Estimates from a network trained on simulations for materials that may not exist:

[ML-DFT-r2SCAN] Na₂Cu₇P₄Pd₆O₂₁ in P2₁: shear modulus μ = 35.1 GPa
[ML-r²SCAN+rVV10] Ta₂BSe₆ in C2/m: shear modulus μ = 22.9 GPa
[ML-DFT-r2SCAN] Ho4NiGa12 in Im-3m: shear modulus μ = 62 GPa
[ML-DFT-r2SCAN] Li₄Zn₂P₂S in P3̄m1: shear modulus μ = 42.5 GPa
[ML-r²SCAN+U] Sr₃CrNb₂S₉ in P3̄m1: shear modulus μ = 41.6 GPa
[ML-DFT-r2SCAN] CaZr(AlO₃)₂ in R3̄c: shear modulus μ = 75 GPa
[ML-DFT-PBEsol] ScNi4Sb2 in P42/mnm: shear modulus μ = 44.3 GPa
[ML-r²SCAN+rVV10] GeSb₄Po₇ in C2/m: shear modulus μ = 18.6 GPa
[ML-r²SCAN+U] Zn12Os3RuO20 in Pmma: shear modulus μ = 61 GPa
[ML-r²SCAN+rVV10] Hf₉Al₄Si₃N₄ in Pm3̄m: shear modulus μ = 87 GPa
[ML-DFT-r2SCAN] Ca6Zn2N in Fm-3m: shear modulus μ = 16.6 GPa
[ML-DFT-r2SCAN] Co2Pd in P-3m1: shear modulus μ = 83 GPa
[ML-DFT-r2SCAN] Ag₈AuF₆ in P3̄: shear modulus μ = 15.1 GPa
[ML-DFT-r2SCAN] LiTb₅Sn₃ in R3̄m: shear modulus μ = 34.9 GPa
[ML-DFT-r2SCAN] NbRuGa₂ in P4/mmm: shear modulus μ = 76 GPa
[ML-r²SCAN+U] Sm₂CuNiO₅ in P2₁2₁2₁: shear modulus μ = 61 GPa
[ML-r²SCAN+rVV10] C₂₂H₁₈O₈Zn in C2: shear modulus μ = 7.4 GPa
[ML-r²SCAN+rVV10] LiAl₂C₈ in C2/m: shear modulus μ = 78 GPa
[ML-DFT-r2SCAN] YRuPd₄ in P1̄: shear modulus μ = 54 GPa
[ML-DFT-r2SCAN] Zn₄Fe₅GeIrRu in Cmmm: shear modulus μ = 60 GPa
[ML-DFT-r2SCAN] Ca3Nb7Ga12Rh5 in Immm: shear modulus μ = 69 GPa
[ML-r²SCAN+rVV10] Lu₆Cd₃O₂N₂S₆F₂ in P1̄: shear modulus μ = 46.4 GPa
[ML-DFT (LDA)] GaZr₆C₃ in P2₁/m: shear modulus μ = 71 GPa
[ML-DFT-r2SCAN] Ca₅Rb₃F in I4/mcm: shear modulus μ = 5.5 GPa
[ML-DFT (LDA)] ZrGe₅C₂ in P4mm: shear modulus μ = 71 GPa
[ML-r²SCAN+rVV10] LaHfMg2Bi6 in P-3m1: shear modulus μ = 12.8 GPa
[ML-DFT-r2SCAN] Ag₂Zr₈As₇Te₃ in C2: shear modulus μ = 43.7 GPa
[ML-DFT-r2SCAN] YIrPb₂ in R3̄: shear modulus μ = 22.9 GPa
[ML-DFT-r2SCAN] RhMg₁₆Sn₁₅As₂₄N₈ in P1: shear modulus μ = 28.8 GPa
[ML-DFT-r2SCAN] Sc₃SiSe₂ in Immm: shear modulus μ = 57 GPa
[ML-DFT-r2SCAN] Sr₂HgCdAs₂Se in P2₁/c: shear modulus μ = 25.8 GPa
[ML-DFT-r2SCAN] LuNb₆Ge₃PdAu₃ in Im3̄m: shear modulus μ = 52 GPa